Properties predicted by machine learning for possibly hypothetical materials (not simulated directly):

We ran ML-r²SCAN with HSE06 band edges on ErSi in contact with GaN(0001) (remark: this method failed a lab check; 4f levels left out) and found that its electron barrier is 0.62 eV.

We ran ML-r²SCAN with HSE06 band edges on TaPd2 in contact with AlGaSb2(001) (remark: this method failed a lab check) and found that its electron barrier is 0.51 eV.

We ran ML-r²SCAN with HSE06 band edges on NiSi in contact with 6H-SiC(000-1) (remark: this method failed a lab check) and found that its electron barrier is 1.48 eV.

When Zr in contact with 6H-SiC(0001) is calculated with ML-r²SCAN with HSE06 band edges (remark: this method failed a lab check), the electron barrier is 0.87 eV.

We ran ML-r²SCAN with HSE06 band edges on Ta5B6 in contact with diamond(110) (remark: this method failed a lab check) and found that its electron barrier is 4.43 eV.

We ran ML-r²SCAN with HSE06 band edges on ScNiGa2 in contact with InGaP2(001) (remark: this method failed a lab check) and found that its electron barrier is 0.63 eV.

When Mo2C in contact with β-Ga2O3(001) is calculated with ML-r²SCAN with HSE06 band edges (remark: this method failed a lab check), the electron barrier is 0.45 eV.

We ran ML-r²SCAN with HSE06 band edges on WN in contact with Ge(111) (remark: this method failed a lab check) and found that its electron barrier is 0.46 eV.